Every entry in this file is a machine-learned estimate of what the listed functional would return, not a calculated or measured result. Some random noise has been added.

Next is Pt(111) on B-ended TiB2(0001) (aluminium diboride structure) with F at an areal density of 9.0 nm^-2 where the two meet (remark: not checked against measurements), where ML-predicted r²SCAN puts the relaxed separation energy per unit area at 0.0 J/m².
Here the relaxed separation energy per unit area for a film of Cu(111) on Ga2O3(100) (β-gallia structure) with 11.4 O atoms per square nanometre at the interface (remark: not checked against measurements) is given by ML-predicted r²SCAN as 0.5 J/m².
According to ML-predicted r²SCAN, the relaxed separation work (lower of the values for leaving the impurity on the film or on the substrate) for the interface between V(110) and La2SiO5(-101) (X1 oxyorthosilicate structure) containing 8.3 N atoms per square nanometre (remark: not checked against measurements) equals 1.2 J/m².
With the ML-predicted r²SCAN functional, the interfacial work of separation for SrF2(110) (fluorite structure) covered first with 1.3e15 C atoms per square centimetre and then with Ru(0001) (remark: not checked against measurements) works out to about 0.1 J/m².
The predicted relaxed work of separation (impurity left on the energetically preferred surface) for the Sn(100)/TiSi(210) (FeB structure) stack with 1.0e15 O atoms per square centimetre between the layers (remark: not checked against measurements), using ML-predicted r²SCAN, is 0.5 J/m².
Turning to the Cu(001)-on-TiSi-ended Ti5Si3(10-11) (Mn5Si3 structure) interface carrying 2.5e14 atoms/cm² of C (remark: this method has passed no lab check, and failed one on pairs that react), the ML-predicted r²SCAN+rVV10 impurity-modified work of separation amounts to about 3.0 J/m².
With ML-predicted r²SCAN, the work of separation for the Be(0001)-on-Mo-ended MoB2(0001) (rhombohedral MoB2 structure) interface carrying 12.7 atoms/nm² of Mn (remark: not checked against measurements) is about 4.5 J/m².
Evaluating the work of separation (relaxed, with the impurity staying on whichever surface gives the lower energy) for a layer of Pd(111) on a substrate of PtCoO2(11-20) (delafossite structure) with Si at 0.61 monolayer coverage sandwiched between them (remark: not checked against measurements) with ML-predicted r²SCAN gives 2.46 J/m².
